1. Zn3Al in P63/mmc: ML-r2SCAN lowest plasmon energy ħω_pl 13.4 eV
2. FrMo3Se3 in P63/m: ML-r2SCAN lowest plasmon energy ħω_pl 0.8 eV
3. SrZrC in C2/m: ML-r2SCAN lowest plasmon energy ħω_pl 11.3 eV
4. HfCo6Ga5 in Immm: ML-r2SCAN lowest plasmon energy ħω_pl 17.9 eV
5. Y3Zn7Ga4 in C2/m: ML-r2SCAN lowest plasmon energy ħω_pl 13.8 eV
6. ZrPaC in Pmmn: ML-r2SCAN lowest plasmon energy ħω_pl 16.2 eV
7. Ag2ZnGa in Imm2: ML-r2SCAN lowest plasmon energy ħω_pl 10.5 eV
8. Li2ThPd5 in I4/mmm: ML-r2SCAN lowest plasmon energy ħω_pl 9.8 eV
9. ZnTiAl in Pnnm: ML-r2SCAN lowest plasmon energy ħω_pl 15.9 eV
10. TaV6Bi in Pm-3: ML-r2SCAN lowest plasmon energy ħω_pl 20.3 eV
11. SnTa4Ga5 in P4/mmm: ML-r2SCAN lowest plasmon energy ħω_pl 17.9 eV
12. Cu2NiWS6 in P2/c: ML-r²SCAN+rVV10 lowest plasmon energy ħω_pl 20.0 eV
13. Cr2Ni9Ga in P4/mmm: ML-r2SCAN lowest plasmon energy ħω_pl 12.6 eV
14. WReIrB6 in I4/mmm: ML-r2SCAN lowest plasmon energy ħω_pl 22.1 eV
15. La6Pt5In in Cmmm: ML-r2SCAN lowest plasmon energy ħω_pl 11.1 eV
16. CrAs2S4 in P2/m: ML-r²SCAN+rVV10 lowest plasmon energy ħω_pl 19.2 eV
17. Ta2Pd3Zn2 in C2/m: ML-r2SCAN lowest plasmon energy ħω_pl 13.5 eV
18. Ge8RhSn2 in C2/m: ML-r2SCAN lowest plasmon energy ħω_pl 16.3 eV
19. Ca2ZnGa3 in Cm: ML-r2SCAN lowest plasmon energy ħω_pl 13.0 eV
20. Ba2CrIr in P4/mmm: ML-r2SCAN lowest plasmon energy ħω_pl 7.7 eV
21. Sr2ScPd4Sn3 in P-4m2: ML-r2SCAN lowest plasmon energy ħω_pl 12.0 eV
22. Sr3Ca7NiPt3 in P4/m: ML-r²SCAN+rVV10 lowest plasmon energy ħω_pl 7.7 eV
23. yttrium platinum antimonide in Cmcm: ML-r2SCAN lowest plasmon energy ħω_pl 14.6 eV
24. AgZnIn2 in R-3m: ML-r2SCAN lowest plasmon energy ħω_pl 10.8 eV